Machine-learning estimates, not calculations

| crystal | symmetry | system | functional | result |
|---|---|---|---|---|
| 4H-silicon carbide | P6$_{3}$mc, #186 | N–Be complex (N$_\text{i}$–Be$_\text{Si}$) | ML-predicted hybrid DFT (HSE06) | complex binding energy ((Be$_\text{Si}$-N$_\text{i}$) (q = 0) formed from Be$_\text{Si}$ (q = -1) + N$_\text{i}$ (q = +1), positive means attraction) 2.85 eV |
| ferroelectric orthorhombic hafnia | - | Li–Se complex (Li$_\text{i}$–Se$_\text{O}$) | ML-predicted hybrid DFT (HSE06) | complex binding energy (neutral pair from neutral constituents, positive means attraction) 0.3 eV |
| monoclinic ZrO2 | P21/c | W on Zr's site next to interstitial Li | ML-predicted hybrid DFT (HSE06) | complex binding energy ((W$_\text{Zr}$-Li$_\text{i}$) (q = +1) formed from W$_\text{Zr}$ (q = 0) + Li$_\text{i}$ (q = +1), positive means attraction) 0.18 eV |
| diamond cubic Si | Fd-3m | Ga on Si's site next to P on Si's site | surrogate hybrid DFT (HSE06) | complex binding energy (Fermi energy at the conduction band edge, positive means attraction) 0.78 eV |
| 2H-molybdenum disulphide | P6$_{3}$/mmc, #194 | Mo–Ta complex (Mo$_\text{i}$–Ta$_\text{Mo}$) | ML-estimated hybrid DFT (HSE06) | complex binding energy (Fermi energy at mid-gap, positive means attraction) 1.1 eV |
| wurtzite GaN | P63mc | interstitial F next to interstitial Li | estimated hybrid DFT (HSE06) | complex binding energy (Fermi energy at the valence band edge, positive means attraction) 0.01 eV |
| theta-aluminum oxide | C2/m, #12 | La–I complex (LaAl–IO) | ML-hybrid DFT (HSE06) | complex binding energy ((I$_\text{O}$-La$_\text{Al}$) (q = -1) formed from I$_\text{O}$ (q = -1) + La$_\text{Al}$ (q = 0), positive means attraction) 0.98 eV |
| beta-Ga2O3 | C2/m | Fe on Ga's site next to Mo on Ga's site | ML-hybrid DFT (HSE06) | complex binding energy (neutral pair from neutral constituents, positive means attraction) 0.1 eV |
| wurtzite AlN | P63mc | interstitial Li next to interstitial N | surrogate hybrid DFT (HSE06) | complex binding energy ((Li$_\text{i}$-N$_\text{i}$) (q = 0) formed from Li$_\text{i}$ (q = +1) + N$_\text{i}$ (q = -1), positive means attraction) 1.37 eV |
| bixbyite indium(III) oxide | - | Sn–I complex (SnIn–IO) | surrogate hybrid DFT (HSE06) | complex binding energy ((I$_\text{O}$-Sn$_\text{In}$) (q = +4) formed from I$_\text{O}$ (q = +3) + Sn$_\text{In}$ (q = +1), positive means attraction) -1.3 eV |
| alpha-quartz silicon dioxide | - | P–F complex (PO–FO) | ML-predicted hybrid DFT (HSE06) | complex binding energy (Fermi energy at the valence band edge, positive means attraction) -1.2 eV |
| zinc-blende gallium(III) arsenide | - | Mg–Al complex (MgGa–AlGa) | ML-hybrid DFT (HSE06) | complex binding energy (neutral pair from neutral constituents, positive means attraction) -0.01 eV |